Formula, Symmetry, Case, Theory, Result
Sr2O(OH)I, C2/m, -, ML-r²SCAN+rVV10, hole effective mass mh* 2.9 mₑ
AgHg₂BSe₂S₂, "P-3m1, trigonal", -, ML-r2SCAN, hole effective mass mh* 1.0 mₑ
P₁₄H₁₆N₂O₆Ba, "P2₁/c, monoclinic", -, ML-r²SCAN+rVV10, hole effective mass mh* 5 mₑ
Sc₃In₃N₂O₂F₂₀, "P-1, triclinic", carriers: holes, "ML-HSE06 with spin-orbit coupling where it matters, averaged at 300 K, over all directions", direction-averaged hole mass from HSE06 22 mₑ
Cs₂ReBr₄I₂, "C2/m, monoclinic", -, ML-r²SCAN+rVV10, hole effective mass mh* 2.4 mₑ
ZnGa2Se4, P3m1, -, ML-r²SCAN+rVV10, hole effective mass mh* 1.0 mₑ
La2Al2VCuO8, P-1, -, ML-r²SCAN+U, hole effective mass mh* 6 mₑ
CaSrSbF, P4/nmm, -, ML-r2SCAN, hole effective mass mh* 0.5 mₑ
Cu₂Ga₂TeS₃, "C2, monoclinic", -, "ML-r²SCAN, averaged at 300 K, over all directions", average hole effective mass 0.7 mₑ
C3HIBr3, P21/c, -, ML-r²SCAN+rVV10, hole effective mass mh* 4 mₑ
Y₇Ni₄ScF₃₂, "Cm, monoclinic", -, ML-r²SCAN+U, hole effective mass mh* 31 mₑ
Ca₆Bi₂S₆O₃, "P-3m1, trigonal", -, ML-r²SCAN+rVV10, hole effective mass mh* 0.7 mₑ
Sr₃CuTa₂O₉, "C2/m, monoclinic", -, ML-r2SCAN, hole effective mass mh* 1.9 mₑ
CsRb₂Ca₂Br₇, "C2/m, monoclinic", -, ML-r²SCAN+rVV10, hole effective mass mh* 5 mₑ
AgLa₂(TeO₆)(O₂), "P-1, triclinic", -, ML-r2SCAN, hole effective mass mh* 6 mₑ
S₇F₁₆, "P-1, triclinic", -, ML-r²SCAN+rVV10, hole effective mass mh* 13 mₑ
C4H4MnN8O2, P21/c, -, ML-r²SCAN+rVV10, hole effective mass mh* 11 mₑ
Ta₃Br₇, "Cmce, orthorhombic", -, ML-r²SCAN+rVV10, hole effective mass mh* 7 mₑ
Cs₂LiWBr₆, "Fm-3m, cubic", -, ML-r²SCAN+U+rVV10, hole effective mass mh* 2.1 mₑ
PdZrSe₂, "P2₁/c, monoclinic", -, ML-r²SCAN+rVV10, hole effective mass mh* 0.6 mₑ
Rb₂PuGe₆S₁₃, "R3m, rhombohedral", -, ML-r²SCAN+rVV10, hole effective mass mh* 9 mₑ
Sr₃MnSn₄I₂₄, "Cc, monoclinic", -, ML-r²SCAN+U, hole effective mass mh* 5 mₑ
Ni₃O(OH)₄, "P-3m1, trigonal", -, ML-r²SCAN+U+rVV10, hole effective mass mh* 3.0 mₑ
BaV₂O₅, "Cmcm, orthorhombic", -, ML-r²SCAN+U, hole effective mass mh* 8 mₑ
P₆H₃₀C₂₉N₆, "P2₁/c, monoclinic", -, ML-r²SCAN+rVV10, hole effective mass mh* 10 mₑ
Cs₂CdGe, "Cmcm, orthorhombic", -, ML-r2SCAN, hole effective mass mh* 1.4 mₑ
RbGdZnSe₃, "Cmcm, orthorhombic", -, ML-r²SCAN+rVV10, hole effective mass mh* 0.8 mₑ
BaSrZrSnO₆, "F-43m, cubic", -, ML-r2SCAN, hole effective mass mh* 2.0 mₑ
SrCaMnTiO6, P-1, -, ML-r²SCAN+U, hole effective mass mh* 2.5 mₑ
Ag2AuRhS4, Pbam, -, ML-r2SCAN, hole effective mass mh* 1.0 mₑ
CsVBr₆, "F-43m, cubic", -, ML-r²SCAN+rVV10, hole effective mass mh* 1.4 mₑ
CaCu3Bi2V2O12, Pn-3, -, ML-r2SCAN, hole effective mass mh* 5 mₑ